Neural-network predictions for known or invented materials (not calculations).

Task: estimate the ML-r2SCAN+rVV10 with HSE06 band edges result for fcc Pt(110)/thortveitite-type In₂Si₂O₇(110) (remark: this method failed a lab check).
Answer: electron barrier 1.43 eV

Q: What does ML-r2SCAN+rVV10 with HSE06 band edges give for cubic Nb₃Pt(100)/cubic Cu₃NbSe₄(100) (remark: this method failed a lab check)?
A: The electron barrier is 0.84 eV.

Task: estimate the ML-r2SCAN+rVV10 with HSE06 band edges result for fcc Au(110)/cubic Rb₂Se(110) (remark: this method failed a lab check).
Answer: electron barrier 0.94 eV

Q: What does ML-r2SCAN+rVV10 with HSE06 band edges give for Fm-3m Ni(100) on Fd-3m C(110), fit 2 (remark: this method failed a lab check)?
A: The electron barrier is 4.28 eV.

Q: What does ML-r2SCAN+rVV10 with HSE06 band edges give for fcc Ag(110)/orthorhombic K₂Se₃(100) (remark: this method failed a lab check)?
A: The electron barrier is 0.44 eV.

Q: What does ML-r2SCAN+rVV10 with HSE06 band edges give for cubic TiN(100)/δ-UO₃(100), lattice match 3 (remark: this method failed a lab check)?
A: The electron barrier is 0.39 eV.

Task: estimate the ML-r2SCAN+rVV10 with HSE06 band edges result for orthorhombic Mo₂C(101)/cubic YNiBi(110) (remark: this method failed a lab check).
Answer: electron barrier 0.21 eV

Task: estimate the ML-r2SCAN+rVV10 with HSE06 band edges result for Fm-3m ThN(100) on Pbcm CaNb2O4(011) (remark: this method failed a lab check).
Answer: electron barrier 1.32 eV

Q: What does ML-r2SCAN+rVV10 with HSE06 band edges give for rutile RuO₂(100)/zinc-blende BeTe(110) (remark: this method failed a lab check)?
A: The electron barrier is 2.02 eV.

Q: What does ML-r2SCAN+rVV10 with HSE06 band edges give for Fm-3m Ag(100) on Pnna SiAsSe(001) (remark: this method failed a lab check)?
A: The electron barrier is 0.71 eV.

Task: estimate the ML-r2SCAN+rVV10 with HSE06 band edges result for fcc Pt(100)/delafossite CuCrO₂(11̄02) (remark: this method failed a lab check).
Answer: electron barrier 2.03 eV

Task: estimate the ML-r2SCAN+rVV10 with HSE06 band edges result for I4/mmm HfH2(101) on P41212 SiO2(001) (remark: this method failed a lab check).
Answer: electron barrier 2.96 eV

Q: What does ML-r2SCAN+rVV10 with HSE06 band edges give for fcc Pt(100)/skutterudite IrAs₃(100) (remark: this method failed a lab check)?
A: The electron barrier is 1.09 eV.

Task: estimate the ML-r2SCAN+rVV10 with HSE06 band edges result for I-4 Ni3P(100) on P4/nmm BaHfN2(001) (remark: this method failed a lab check).
Answer: electron barrier 0.68 eV

Q: What does ML-r2SCAN+rVV10 with HSE06 band edges give for monoclinic CuAl(001)/fluorite CaF₂(111) (remark: this method failed a lab check)?
A: The electron barrier is 2.68 eV.

Q: What does ML-r2SCAN+rVV10 with HSE06 band edges give for Cmmm Nb5B6(010) on Immm CsO(010) (remark: this method failed a lab check)?
A: The electron barrier is 1.76 eV.

Q: What does ML-r2SCAN+rVV10 with HSE06 band edges give for Pnma NiSi(001) on Ima2 Sr2In2O5(100) (remark: this method failed a lab check)?
A: The electron barrier is 0.51 eV.

Q: What does ML-r2SCAN+rVV10 with HSE06 band edges give for Pm-3n V3Sn(100) on P-62m CaAgAs(10-10) (remark: this method failed a lab check)?
A: The electron barrier is 0.06 eV.

Q: What does ML-r2SCAN+rVV10 with HSE06 band edges give for tetragonal Ta₂B(001)/PbFCl-type LaSF(001) (remark: this method failed a lab check)?
A: The electron barrier is -0.27 eV.

Task: estimate the ML-r2SCAN+rVV10 with HSE06 band edges result for orthorhombic PtGe₂(101)/cubic GaP(110) (remark: this method failed a lab check).
Answer: electron barrier 1.43 eV

Q: What does ML-r2SCAN+rVV10 with HSE06 band edges give for cubic LaSn₃(110)/cubic SrO(100) (remark: this method failed a lab check)?
A: The electron barrier is 1.16 eV.

Q: What does ML-r2SCAN+rVV10 with HSE06 band edges give for hexagonal Ho(101̄0)/tetragonal ZrO₂(101), lattice match 2 (remark: this method failed a lab check; 4f levels left out)?
A: The electron barrier is 0.87 eV.

Task: estimate the ML-r2SCAN+rVV10 with HSE06 band edges result for tetragonal TaAs(001)/cubic BaO(100), lattice match 2 (remark: this method failed a lab check).
Answer: electron barrier 0.06 eV

Q: What does ML-r2SCAN+rVV10 with HSE06 band edges give for Im-3m Mo(100) on Fd-3m MgAl2O4(111) (remark: this method failed a lab check)?
A: The electron barrier is 2.36 eV.

Q: What does ML-r2SCAN+rVV10 with HSE06 band edges give for trigonal PtSe₂(0001)/antiperovskite Na₃OCl(100), lattice match 2 (remark: this method failed a lab check)?
A: The electron barrier is 2.37 eV.

Task: estimate the ML-r2SCAN+rVV10 with HSE06 band edges result for TiSi₂(010) (Cmcm)/orthorhombic BaSi₂O₅(100) (remark: this method failed a lab check).
Answer: electron barrier 1.89 eV

Q: What does ML-r2SCAN+rVV10 with HSE06 band edges give for bcc K(110)/cubic AlAs(110), lattice match 2 (remark: this method failed a lab check)?
A: The electron barrier is 0.54 eV.

Task: estimate the ML-r2SCAN+rVV10 with HSE06 band edges result for orthorhombic Cu₂GeTe₃(101)/TiO₂(101) (P4₂/mnm), lattice match 2 (remark: this method failed a lab check).
Answer: electron barrier 0.53 eV

Q: What does ML-r2SCAN+rVV10 with HSE06 band edges give for Fm-3m TaN(100) on I41/a CaMoO4(001) (remark: this method failed a lab check)?
A: The electron barrier is 0.42 eV.

Q: What does ML-r2SCAN+rVV10 with HSE06 band edges give for tetragonal MoSi₂(001)/orthorhombic Ba₂ZnSb₂(010) (remark: this method failed a lab check)?
A: The electron barrier is 0.27 eV.

Q: What does ML-r2SCAN+rVV10 with HSE06 band edges give for cubic FeRh(110)/monoclinic ZrO₂(110) (remark: this method failed a lab check)?
A: The electron barrier is 1.76 eV.

Q: What does ML-r2SCAN+rVV10 with HSE06 band edges give for P-6m2 WN(10-10) on Pbam Pb3O4(100) (remark: this method failed a lab check)?
A: The electron barrier is -0.01 eV.